Estimated by a model fitted to DFT

Within ML-predicted r2SCAN+rVV10, Cu6Sn5 (110) with a beryllium (0001) overlayer is found to have a work of interfacial separation of 1.98 J m-2. Within ML-predicted r2SCAN+rVV10, barium sulfide (100) with a cobalt disilicide (111) overlayer (remark: this method failed a lab check: work of separation) is found to have a work of interfacial separation of 0.75 J m-2. Within ML-predicted r2SCAN+rVV10, RbLaS2 (10-11) with a nickel monosilicide (011) overlayer (remark: this method failed a lab check: work of separation) is found to have a work of interfacial separation of 1.05 J m-2. Within ML-predicted r2SCAN+rVV10, LiZn (110) with a scandium diboride (10-11) overlayer is found to have a work of interfacial separation of 2.27 J m-2.